At the ML-HSE level, tetragonal CoGe2IrSr (#129) shows a predicted E_g of 0.00 eV.

According to ML-HSE, triclinic BiCo2CsInSb5Ti2 (#2) has a predicted E_g of 0.14 eV.

According to ML-GW (G0W0 from r²SCAN), tetragonal CdGa2Li6S2Te5 (#82) has a predicted E_g of 3.62 eV.

According to ML-G0W0 with spin-orbit coupling, tetragonal K7LiO12Po4 (#137) has a predicted E_g of 3.99 eV.

At the ML-HSE level, monoclinic O6SiSr2Zn (#12) shows a predicted E_g of 2.36 eV.

According to ML-HSE, tetragonal Al13Pd9PtSr2 (#140) has a predicted E_g of 0.00 eV.

According to ML-HSE, cubic CdNpO6Ra2 (#225) has a predicted E_g of 4.00 eV.

According to ML-HSE, orthorhombic CoLaO3 (#74) has a predicted E_g of 2.35 eV.

At the ML-HSE level, trigonal IrLu2O9Sr3 (#164) shows a predicted E_g of 1.69 eV.

According to ML-HSE, orthorhombic O12Tb4Ti3 (#20) (remark: 4f levels left out) has a predicted E_g of 4.50 eV.

At the ML-HSE level, Na4Mg3O5 (C2/c) shows a predicted E_g of 4.04 eV.

At the ML-HSE level, rhombohedral Bi2Cs5O6 (#148) shows a predicted E_g of 1.38 eV.